Every entry in this file is a machine-learned estimate of what the listed functional would return, not a calculated or measured result. Some random noise has been added.

For the neutral-state binding energy of one Hf atom in an interstitial position as a nearest neighbour of the V_Ga defect in GaP (F-43m), ML-estimated HSE06 yields 5.24 eV.
For Sb on the O sublattice as a nearest neighbour of an interstitial Ag atom in BeO, the defect-pair binding energy (all species neutral, positive for attraction) expected from ML-estimated HSE06 is about 4.3 eV.
For a single Pt interstitial and Zn at an interstitial site in adjacent positions in the ZnTe lattice (remark: all defects neutral), the binding energy at the ML-estimated HSE06 level of theory is 1.35 eV.
When an interstitial Zn atom immediately neighbouring one P atom in place of a host Se atom in ZnSe is treated with ML-estimated HSE06, the neutral-pair binding energy (positive when the pair is more stable than its separate neutral parts) is 2.8 eV.
In the case of a single Sc adatom with one W atom in place of a host Mo atom as its nearest neighbour in monolayer MoS2, the complex binding energy (sum of the two neutral formation energies minus that of the neutral pair) from ML-estimated HSE06 is 1.50 eV.
When a complex of the Ta_i defect and Ag at an interstitial site at nearest-neighbour separation in GaP (F-43m) is treated with ML-estimated HSE06, the neutral-pair binding energy is 0.37 eV.
The ML-estimated HSE06 data give the defect-pair binding energy for a single N vacancy and a single Mo interstitial in adjacent positions in the wurtzite AlN lattice (remark: all defects neutral) as 3.8 eV.
If you need the binding energy (cost of moving the two defects far apart, all species neutral) for the 1NN complex of a single Co atom replacing Mo with a single Zn adatom in monolayer MoSe2, ML-estimated HSE06 gives about 2.3 eV.
Note on the 1NN complex of an extra Cl atom between lattice sites with a single Ga vacancy in GaN: neutral-pair binding energy (positive when the pair is more stable than its separate neutral parts) with ML-estimated HSE06 is 4.83 eV.
[ML-estimated HSE06] The pairwise binding energy for HfZrO4 containing the As_O substitutional defect and Bi on the O sublattice as nearest neighbours (remark: all defects neutral) is 2.1 eV.
